Surrogate-model predictions

TiO2(110) (brookite type)–Pb(001) interface by ML-r²SCAN+rVV10 (remark: this method failed a lab check: a work of adhesion's change between two substrates) => work of separation 0.4 J/m²
Gd3NbO7(100) with a Li3As(0001) overlayer by ML-r²SCAN+rVV10 => work of separation 1.5 J/m²
anti-rutile-structured Ti2N(111)–Os(0001) interface by ML-r²SCAN+rVV10 (remark: this method has passed no lab check, and failed one on pairs that react) => work of separation 4.2 J/m²
PrMg2(111) with a Ti3O(10-10) overlayer by ML-r²SCAN+rVV10 => work of separation 2.3 J/m²
Sr2Sn(100) with a LaMg3(100) overlayer by ML-r²SCAN+rVV10 (remark: this method failed a lab check: work of separation) => work of separation 1.1 J/m²
Hf(0001) with a ZrPtGe(100) overlayer by ML-r²SCAN+rVV10 => work of separation 3.9 J/m²
fcc Co(110) with a NbRh3(100) overlayer by ML-r²SCAN+rVV10 => work of separation 4.6 J/m²
P4/mmm TiAl(110) on Fd-3m Co3O4(100) by ML-r²SCAN+rVV10 (remark: this method failed a lab check: work of separation) => work of separation 5.9 J/m²
LaCrO3(110) with a HfW2(111) overlayer by ML-r²SCAN+rVV10 (remark: this method failed a lab check: work of separation) => work of separation 3.3 J/m²
Al2O3(11−20) (corundum type)–Sr(001) interface by ML-r²SCAN+rVV10 (remark: this method failed a lab check: a work of adhesion's change between two substrates) => work of separation 1.3 J/m²
NiSi(001) with a Hf(10-10) overlayer by ML-r²SCAN+rVV10 => work of separation 5.5 J/m²
YbIn(100) with a tetragonal YSi2(103) overlayer by ML-r²SCAN+rVV10 => work of separation 1.9 J/m²
P63/mmc TaS2(0001) on I-42d MgSiAs2(110) by ML-r²SCAN+rVV10 (remark: this method failed a lab check: work of separation) => work of separation 0.5 J/m²
I4/mmm TiH2(101) on R-3m Sr3V2O8(01-12) by ML-r²SCAN+rVV10 (remark: this method failed a lab check: work of separation) => work of separation 0.9 J/m²
andalusite-structured Al2SiO5(101)–Al(111) interface by ML-r²SCAN+rVV10 (remark: this method failed a lab check: a work of adhesion's change between two substrates) => work of separation 0.9 J/m²
HfMo2(111) with a Ti6O(0001) overlayer by ML-r²SCAN+rVV10 => work of separation 5.8 J/m²
La2O2Te(101) with a Sm(0001) overlayer by ML-r²SCAN+rVV10 (remark: this method failed a lab check: work of separation) => work of separation 1.1 J/m²
BeSe(100) with a BaF2(111) overlayer by ML-r²SCAN+rVV10 => work of separation 0.9 J/m²
YNbO4(010) with a V2GaC(0001) overlayer by ML-r²SCAN+rVV10 (remark: this method failed a lab check: work of separation) => work of separation 2 J/m²
Pd(111) with an InTe(100) overlayer by ML-r²SCAN+rVV10 => work of separation 2.3 J/m²
Cmcm TiSi2(001) on Pm-3m AuZn(110) by ML-r²SCAN+rVV10 => work of separation 2.1 J/m²
RhSi(100) with a TbMg(100) overlayer by ML-r²SCAN+rVV10 => work of separation 3.2 J/m²
Na(110) with a SrSn2As2(0001) overlayer by ML-r²SCAN+rVV10 => work of separation 0.6 J/m²
Ni3N(11-21) with a ZrSi2(001) overlayer by ML-r²SCAN+rVV10 => work of separation 3.6 J/m²